At the ML-r2SCAN+rVV10 level, the CaO(110) (rock salt type)–Li(110) interface (remark: this method failed a lab check) shows a separation work of 1.48 J m⁻². At the ML-r²SCAN level, CuHo3SiS7 (P63, no. 173) shows an electron effective mass of 0.78 m₀. At the ML-r²SCAN level, Zr3AsP (Cmcm, no. 63) shows a r2SCAN plasma frequency of 2.68 eV. According to ML-HSE06, the Ca_Ag defect in Ag3K3As2 (R-3m, no. 166) (remark: further charges may be stable) has a (+1/0) defect level above the top of the valence band of 1.47 eV.